Surrogate-model predictions

| Compound | System | Theory | Result |
|---|---|---|---|
| diamond cubic Si | Co_i-Na_i pair | ML-estimated HSE06 | energy gain upon Co_i(0) + Na_i(+1) → Co_i–Na_i(+1) 0.11 eV |
| A-La2O3 | Mg in place of one La atom paired with Y substituting for La | surrogate HSE06 | binding energy (positive if they attract) (Mg_La(-1) + Y_La(0) → Mg_La–Y_La(-1)) 0.13 eV |